Estimates for ideal, clean interfaces

ML-predicted r2SCAN+rVV10 run on PtGe2 (010)/Ag (110) junction finished: work of separation = 1.8 J m⁻²
ML-predicted r2SCAN+rVV10 run on Pm-3m YbIn(100) on Cmc21 Bi2SiO5(100) (remark: this method failed a lab check: work of separation) finished: work of separation = 2.7 J m⁻²